Estimates for ideal, clean interfaces

{"formula": "Fm-3m AcH2(111)/P2_13 PtAl(100)", "xc": "estimated r²SCAN+rVV10", "work of separation [J/m²]": 2.09}
{"formula": "Fm-3m Fe3Al(100) on F-43m GaN(100)", "xc": "estimated r²SCAN+rVV10", "remark": "this method failed a lab check: work of separation", "work of separation [J/m²]": 4.51}
{"formula": "I4/mcm Ba3SiO5(001)/Immm LiC(011)", "xc": "estimated r²SCAN+rVV10", "work of separation [J/m²]": 0.6}
{"formula": "Pmmn Ag3Sn(100)/P-3m1 La2O3(0001)", "xc": "estimated r²SCAN+rVV10", "remark": "this method failed a lab check: work of separation", "work of separation [J/m²]": 0.6}
{"formula": "Cmcm YSi(111) on P4/mmm Ba2Nb5O9(001)", "xc": "estimated r²SCAN+rVV10", "work of separation [J/m²]": 1.24}
{"formula": "Tl(0001) on AlN(11−20) (wurtzite structure)", "xc": "estimated r²SCAN+rVV10", "remark": "this method failed its lab check", "work of separation [J/m²]": 0.68}
{"formula": "Fd-3m YIr2(110)/Fm-3m Co(110)", "xc": "estimated r²SCAN+rVV10", "work of separation [J/m²]": 3.65}
{"formula": "Cmc2_1 MoP2(010)/C2/m TaSb2(001)", "xc": "estimated r²SCAN+rVV10", "work of separation [J/m²]": 2.29}
{"formula": "P6_3/mmc AuSn(0001)/Fm-3m Na2Te(111)", "xc": "estimated r²SCAN+rVV10", "remark": "this method failed a lab check: work of separation", "work of separation [J/m²]": 0.74}
{"formula": "Cmcm ZrGe2(010)/R-3 MnTiO3(01-12)", "xc": "estimated r²SCAN+rVV10", "remark": "this method failed a lab check: work of separation", "work of separation [J/m²]": 2.25}
{"formula": "P6_322 BaAl2O4(0001)/C2/c ZnSiO3(100)", "xc": "estimated r²SCAN+rVV10", "work of separation [J/m²]": 2.01}
{"formula": "Cc Cu2SiS3(010) on Pnma SnSe(100)", "xc": "estimated r²SCAN+rVV10", "work of separation [J/m²]": 0.28}
{"formula": "P6_422 TaSi2(10-10)/P4/mbm Hf3Si2(111)", "xc": "estimated r²SCAN+rVV10", "work of separation [J/m²]": 3.71}
{"formula": "P2_13 RhSi(110)/Fm-3m Co2MnSi(110)", "xc": "estimated r²SCAN+rVV10", "work of separation [J/m²]": 3.51}
{"formula": "P42/mnm Bi2MgO6(110) on P4/nmm SrTiN2(001)", "xc": "estimated r²SCAN+rVV10", "work of separation [J/m²]": 1.92}
{"formula": "R-3m PtCoO2(0001)/P-3m1 HfTe2(0001)", "xc": "estimated r²SCAN+rVV10", "work of separation [J/m²]": 2.39}
{"formula": "F-43m TiNiSn(110)/Ia-3 La2O3(110)", "xc": "estimated r²SCAN+rVV10", "work of separation [J/m²]": 1.88}
{"formula": "Im-3m Ta(100)/I4_1/amd ScVO4(101)", "xc": "estimated r²SCAN+rVV10", "remark": "this method failed a lab check: work of separation", "work of separation [J/m²]": 2.42}
{"formula": "Fm-3m LaH2(110)/P6_3/mcm Hf5Ge3(10-10)", "xc": "estimated r²SCAN+rVV10", "work of separation [J/m²]": 1.96}
{"formula": "Cr(110) on B-ended MgB2(10−14) (aluminium diboride structure)", "xc": "estimated r²SCAN+rVV10", "remark": "this method has passed no lab check, and failed one on pairs that react", "work of separation [J/m²]": 3.03}
{"formula": "Cmcm ScGe(010) on Fm-3m SnTe(110)", "xc": "estimated r²SCAN+rVV10", "remark": "this method failed a lab check: work of separation", "work of separation [J/m²]": 1.11}
{"formula": "I4/mmm Mn2Au(110)/I4/mmm ZrH2(101)", "xc": "estimated r²SCAN+rVV10", "work of separation [J/m²]": 2.15}
{"formula": "Fm-3m ThN(100)/P6_3mc ZnS(10-10)", "xc": "estimated r²SCAN+rVV10", "remark": "this method failed a lab check: work of separation", "work of separation [J/m²]": 1.31}
{"formula": "Ir(001)/Sc-terminated ScB2(11−21) (aluminium diboride type) interface", "xc": "estimated r²SCAN+rVV10", "remark": "this method has passed no lab check, and failed one on pairs that react", "work of separation [J/m²]": 4.19}
{"formula": "Pm-3n Mo3Ga(110)/I23 Bi12SiO20(110)", "xc": "estimated r²SCAN+rVV10", "remark": "this method failed a lab check: work of separation", "work of separation [J/m²]": 2.88}
{"formula": "Pnnm PtGe2(010)/Pm-3m PaIr3(111)", "xc": "estimated r²SCAN+rVV10", "work of separation [J/m²]": 3.02}
{"formula": "Pm-3m TiIr3(100)/I-42d CuAlS2(110)", "xc": "estimated r²SCAN+rVV10", "remark": "this method failed a lab check: work of separation", "work of separation [J/m²]": 2.33}
{"formula": "I4/mmm In(101)/Cmcm Zr3AlN(010)", "xc": "estimated r²SCAN+rVV10", "work of separation [J/m²]": 3.07}
{"formula": "Fm-3m PbTe(100) on P43212 ZnP2(001)", "xc": "estimated r²SCAN+rVV10", "work of separation [J/m²]": 0.42}
{"formula": "R-3m Sb(0001)/R-3m NaInS2(10-14)", "xc": "estimated r²SCAN+rVV10", "remark": "this method failed a lab check: work of separation", "work of separation [J/m²]": 0.33}
{"formula": "P-3m1 CaI2(0001)/P-3m1 La2O2S(01-11)", "xc": "estimated r²SCAN+rVV10", "work of separation [J/m²]": 0.23}
{"formula": "Cd(0001) on ThO2(110) (fluorite structure)", "xc": "estimated r²SCAN+rVV10", "remark": "this method failed a lab check: a work of adhesion's change between two substrates", "work of separation [J/m²]": 0.68}